A fitted model's guesses (not simulated directly).

According to ML-DFT-r2SCAN, a neutral missing Ru atom (Va_Ru) in GeRuSn3V5 [No. 59] (Ru-rich) has a defect formation energy of 1.77 eV.
At the ML-r²SCAN+rVV10 level, AsInSeZn [No. 31] (temperature: 300) shows an isotopically pure average lattice thermal conductivity at 300 K (r2SCAN, BTE) of 10.6 W/(m K).
According to ML-r²SCAN with hybrid band edges, a-HfO2 in contact with Ga2AsP (remark: a learned potential made the glass; this method failed a lab check) has a ΔE_c (HfO2 relative to Ga2AsP) of 1.68 eV.
At the ML-DFT-r2SCAN level, N6Si2Sr5 [No. 12] shows an electron band mass of 0.44 m_0.